Rough figures, taken from calculations and perturbed at random.

Our approximate HSE06 estimate of the complex binding energy (Fermi energy at the valence band edge, positive = bound) for P on Ge's site next to Sb on Ge's site in diamond-cubic Ge (Fd-3m) is about 0.0 eV.
For a nitrogen-on-oxygen substitution paired with a lanthanum-on-hafnium substitution in hafnon (HfSiO₄) (remark: the host may rearrange around La_Hf–N_O(+3)), the approximate HSE06 complex binding energy ((La_Hf-N_O)[3+] formed from La_Hf[−] + N_O[4+], positive = bound) is 1.42 eV.
For a system consisting of substitutional tellurium paired with substitutional boron in Si, the approximate r2SCAN complex binding energy ((B_Si-Te_Si)[0] formed from B_Si[−] + Te_Si[+], positive = bound) is about 1.0 eV.
Q: What is the approximate HSE06 complex binding energy ((In_Ga-Oᵢ)[0] formed from In_Ga[0] + Oᵢ[0], positive = bound) for In on Ga's site next to interstitial O in β-Ga2O3 (C2/m)? A: about 0.2 eV.
The value we adopt for the approximate HSE06 complex binding energy (Fermi energy at mid-gap, positive = bound) of a manganese-on-gallium substitution paired with a fluorine-on-nitrogen substitution in GaN is 1.1 eV.
For the complex binding energy ((N_O-P_Si)[0] formed from N_O[−] + P_Si[+], positive = bound) of N on O's site next to P on Si's site in α-quartz SiO2 (P3221), approximate HSE06 yields about 2.5 eV.
For a magnesium-on-silicon substitution paired with a fluorine-on-oxygen substitution in quartz (SiO₂) (P3₂21) (remark: the host may rearrange around F_O–Mg_Si(+2); the host may rearrange around Mg_Si(+1); a lower state of Mg_Si(+1) may be missing), approximate r2SCAN gives the complex binding energy ((F_O-Mg_Si)[2+] formed from F_O[+] + Mg_Si[+], positive = bound) as 1.5 eV.
The entry for interstitial hydrogen paired with substitutional indium in Ge records the approximate HSE06 complex binding energy (Fermi energy at the conduction band edge, positive = bound) as 0.08 eV.
Method: approximate HSE06; property: complex binding energy ((F_O-Zn_Sn)[+] formed from F_O[+] + Zn_Sn[0], positive = bound); structure: a zinc-on-tin substitution paired with a fluorine-on-oxygen substitution in tetragonal rutile SnO₂; value: about 0.6 eV.
With approximate HSE06, the complex binding energy (Fermi energy at mid-gap, positive = bound) for a magnesium-on-hafnium substitution paired with a lanthanum-on-zirconium substitution in HfZrO₄ (Pc, modeled as an ordered alloy) is about -0.22 eV.
The approximate HSE06 value of the complex binding energy ((Si_As-Te_As)[0] formed from Si_As[−] + Te_As[+], positive = bound) for a tellurium-on-arsenic substitution paired with a silicon-on-arsenic substitution in GaAs is about 0.24 eV.
When interstitial fluorine paired with an iron-on-gallium substitution in GaN (remark: Fe_Ga–F_i(+1) can rearrange into a lower defect; Fe_Ga–F_i can rearrange into a lower defect; F_i can rearrange into a lower defect) is treated with approximate HSE06, the complex binding energy (Fermi energy at the valence band edge, positive = bound) is -0.28 eV.
Here the complex binding energy ((Si_Zr-Ti_Zr)[3+] formed from Si_Zr[+] + Ti_Zr[2+], positive = bound) for a titanium-on-zirconium substitution paired with a silicon-on-zirconium substitution in monoclinic ZrO₂ (P2₁/c) (remark: the host may rearrange around Si_Zr–Ti_Zr(+3); the host may rearrange around Ti_Zr(+2)) is given by approximate HSE06 as about 0.42 eV.
